# ML estimates for real and hypothetical materials (not simulated directly)

Crystal & Space group & System & Theory & Remark & Transition level above valence band (0/-1) [eV] \\
\hline
Tb$_3$CuSiSe$_7$ & P6$_3$ & substitutional aluminum on the silicon site ($\mathrm{Al_{Si}}$) & ML-r2SCAN with HSE06 band edges & further charges may be stable; 4f levels left out & 0.12 \\
monoclinic Sr2AlSnP & No. 11 & substitutional lithium impurity at the strontium site & ML-HSE06 & further charges may be stable & 0.00 \\